Task: estimate the ML-r2SCAN with hybrid band edges result for the amorphous Ga0.8Nd0.2O1.5/4H-SiC insulator-semiconductor interface (remark: a learned potential made the glass; this method failed a lab check; 4f levels left out).
Answer: electron injection barrier -0.59 eV

Task: estimate the ML-r2SCAN with HSE06 band edges result for a Li dopant on a Mg site in cubic Mg3BeS4 (P-43m) (in the growth that favours it most) (remark: further charges may be stable).
Answer: E_form (EF at midgap) 0.01 eV

Q: What does ML-r2SCAN+rVV10 give for rhombohedral Sr6In5Pb4Br10 (R-3m)?
A: The formation energy from the elements is -1.46 eV/atom.

Task: estimate the ML-r2SCAN+U result for the (0001) rhombohedral Sr3Cr(BO3)3 surface (R-3) (from the bulk band edges).
Answer: VBM depth below vacuum 4.75 eV